According to ML-DFT-r2SCAN, glassy H-Zr-Zn (31 at.% Zr and 30 at.% Zn, balance H, 2.272 g/cc) (remark: a learned potential made the glass) has a static dielectric constant of 17.1.
According to ML-r²SCAN with HSE06 band edges, Mg replacing In in Y₃InO₆ in R3̄, No. 148 (in the growth regime where the defect forms most readily) (remark: further charges may be stable) has an energy of defect formation with the Fermi level at the gap centre of 0.05 eV.
According to ML-DFT-r2SCAN, MgRh on CdS(000-1) has an interfacial energy σ of -0.14 J/m2.
According to ML-DFT-r2SCAN, the (101) surface of Li4Mg5Ag6Sn5S20 in P-1 has a valence band maximum below the vacuum level of 5.65 eV.
According to ML-DFT-HSE06, the (011̄2) Sr₃NiNb₂O₉ surface in P3̄m1, No. 164 (from the bulk band edges) has a valence band maximum below the vacuum level of 6.28 eV.
At the ML-r²SCAN with HSE06 band edges level, the Se vacancy in Ca₅SeTe₄ in P6, No. 168 (remark: further charges may be stable) shows a transition level ε(+1/0) measured from the VBM of 1.96 eV.
At the ML-DFT-r2SCAN level, a dilute Hf solute in Re in P63/mmc shows a solution energy relative to the elemental solute of 0.28 eV.
According to an ML model of a dielectric-dependent hybrid + SOC, the β-In₀.₂₅Al₀.₇₅GaO₃/β-In₀.₅Al₁.₅O₃ heterojunction, pseudomorphic on β-Ga₂O₃(010) (remark: this method failed a lab check) has a CBO (β-Al₁.₅In₀.₅O₃ − β-Al₀.₇₅In₀.₂₅GaO₃) of 0.30 eV.